ML-r2SCAN with HSE06 band edges gives Zr on Ho's site in HoAsO4 (I41/amd) (in the growth that favours it most) (remark: further charges may be stable) a defect formation energy ΔH_D,q (q = +1, E_F = E_V) of -3.13 eV.